ML-GGA-PBEsol predicts that GaIn6Hf in P4/mmm, tetragonal has a modulus of elasticity in shear of 15.2 GPa.
ML-r²SCAN predicts that IrRh5W2 in Amm2, orthorhombic has a modulus of elasticity in shear of 160 GPa.
ML-r2SCAN+rVV10 predicts that Mg3SrO4 in P63/mmc has a modulus of elasticity in shear of 73 GPa.
ML-r²SCAN gives Sr4SnAs2OsO12 in Pnn2, orthorhombic a modulus of elasticity in shear of 49 GPa.
ML-r²SCAN gives Hf2Y3Sb in Pmmn, orthorhombic a modulus of elasticity in shear of 36.6 GPa.
ML-r²SCAN predicts that CaSi2C6 in Cmmm, orthorhombic has a modulus of elasticity in shear of 79 GPa.
ML-r2SCAN+rVV10 gives In2La2SeS3 in P4/mmm, tetragonal a modulus of elasticity in shear of 24.7 GPa.
ML-r2SCAN+rVV10 predicts that Lu2PtTe2 in R-3m has a modulus of elasticity in shear of 17.2 GPa.